formula & method & remark & mean coordination number (MCN) \\
\hline
amorphous W75Cu25 & ML-r2SCAN & a learned potential made the glass & 12.6 \\
a-Ge40Te14S46 (at.%) & ML-r²SCAN+rVV10 & a learned potential made the glass & 2.8 \\
a-Ni53H47 (at.%, 1.715 g/cc) & ML-r²SCAN+rVV10 & a learned potential made the glass; the potential biases the coordination & 7.7 \\
W57Ti22B21 metallic glass (at.%) & ML-r2SCAN & a learned potential made the glass & 12.2 \\
amorphous Al80N20 & ML-r2SCAN & a learned potential made the glass & 9.6 \\
a-Co56Ge44 (at.%) & ML-r2SCAN & a learned potential made the glass & 11.0 \\
amorphous Mo48Fe30Zr14W8 & ML-r2SCAN & a learned potential made the glass & 12.8 \\
amorphous As62Ge16Se22 & ML-r²SCAN+rVV10 & a learned potential made the glass & 2.9 \\
amorphous Si70Te30 at 1.760 g/cm³ & ML-r²SCAN+rVV10 & a learned potential made the glass; the potential biases the coordination & 3.3 \\
Zr69Nb15Si16 metallic glass (at.%) & ML-r2SCAN & a learned potential made the glass & 12.2 \\
a-In39Sn20Se41 (at.%) & ML-r²SCAN+rVV10 & a learned potential made the glass & 3.7 \\
a-C69B26Si5 (2.778 g/cc) & ML-r²SCAN+rVV10 & a learned potential made the glass; the potential biases the coordination & 3.8 \\
Co57Fe21Si5B17 metallic glass (at.%) & ML-r2SCAN & a learned potential made the glass & 12.2 \\
a-La48Si12B40 (at.%) & ML-r²SCAN+rVV10 & a learned potential made the glass & 10.0 \\
W55Al45 metallic glass (at.%) & ML-r2SCAN & a learned potential made the glass & 12.5 \\
a-Ag33Si43As24 (at.%) & ML-r²SCAN+rVV10 & a learned potential made the glass & 6.2 \\
amorphous Ge18Sb20Te41Se21 & ML-r²SCAN+rVV10 & a learned potential made the glass & 2.6 \\
Co65B11P24 metallic glass (at.%) & ML-r2SCAN & a learned potential made the glass & 11.1 \\
Co56Sc29Hf15 metallic glass (at.%) & ML-r2SCAN & a learned potential made the glass & 12.2 \\
a-Si78C22 (2.819 g/cc) & ML-r²SCAN+rVV10 & a learned potential made the glass; the potential biases the coordination & 4.1 \\
a-H45Si55 (1.372 g/cc) & ML-r²SCAN+rVV10 & a learned potential made the glass; the potential biases the coordination & 4.0 \\
a-H6Si94 (2.243 g/cc) & ML-r²SCAN+rVV10 & a learned potential made the glass; the potential biases the coordination & 4.0 \\
amorphous Ag4Sn6Se79S11 & ML-r²SCAN+rVV10 & a learned potential made the glass & 2.3 \\
amorphous As26Se74 & ML-r²SCAN+rVV10 & a learned potential made the glass & 2.2 \\